According to ML-r2SCAN+rVV10, 1L SnO/Fe(100) has a work per unit area to rigidly separate the interface of 1.75 J/m2. At the ML-HSE level, O vacancy in CaSr3O4 (Cmmm) (remark: further charges may be stable) shows a (+1/0) defect level above the top of the valence band of 3.94 eV. According to an ML model of a dielectric-dependent hybrid with spin–orbit coupling, the BaxSr1−xTiO3 (x = 0.5)/PbTixGe1−xO3 (x = 0.5) interface, pseudomorphic on La0.5Bi0.5ScO3(001) (remark: this method failed a lab check) has a conduction band offset (PbTi0.5Ge0.5O3 relative to Ba0.5Sr0.5TiO3) of 0.54 eV. At the ML-HSE06 with spin–orbit coupling level, the Ge/Si0.28125Ge0.625Sn0.09375 interface, pseudomorphic on GaAs(001) (remark: this method failed a lab check) shows a valence band offset (Ge relative to Si0.28125Ge0.625Sn0.09375) of 0.05 eV. According to ML-PBE0, Ba5S9 (P-1) has a predicted E_g of 3.33 eV. At the ML-r2SCAN, quasi-harmonic to first order level, Ge2Li4Mg3N6 (C2/m) shows a direction-averaged linear expansion coefficient α_L(300 K) computed with the r2SCAN functional of 12.0 ppm/K. At the ML-r²SCAN level, O24Sn7Sr8 (Pbam) shows a shear modulus G of 72 GPa. According to ML-r²SCAN, Al5La (P6/mmm) has a ħω_p of 5.71 eV.